Surrogate-model predictions

[ML-predicted r2SCAN] SiC in P63mc, In substituting C and migrating via a C vacancy carrying total charge -2, 4H: kinetic barrier to long-range diffusion = 4.67 eV
[estimated HSE06] polar orthorhombic HfO2, complex of a vacancy left by a missing Hf atom and interstitial Na at nearest-neighbour separation: binding energy (attraction positive) for v_Hf(-2) + Na_i(+1) → v_Hf–Na_i(-1) = 2.37 eV
[estimated r2SCAN] Al2O3 in R-3c, interstitial Ge diffusion, corundum, charge +2: migration barrier = 2.48 eV
[ML-predicted HSE06] alpha-quartz SiO2 in P3221, As atom occupying a Si site next to Ca on the Si site (remark: shallow levels aren't counted): ε(+1/0) − E_V = 1.57 eV
[ML-estimated HSE06] silicon, one Co atom in an interstitial position and a single Si vacancy on neighbouring sites: binding energy with pair and constituents neutral = 2.11 eV
[ML-estimated HSE06] monoclinic ZrO2 in P21/c, nearest-neighbour configuration of Na substituting for Zr and a single W atom replacing Zr (remark: shallow levels aren't counted): (+2/+1) level measured from the valence band maximum = 0.2 eV
[ML-predicted HSE06] 2H-AlN, Ga_Al-In_Al pair: binding energy in the neutral charge state = -0.01 eV
[ML-HSE06] wurtzite GaN in P63mc, first-neighbour pair formed by the V_N defect and Mg on the Ga sublattice: stabilization energy of the pair in Mg_Ga(-1) + v_N(+3) → Mg_Ga–v_N(+2) = 1.63 eV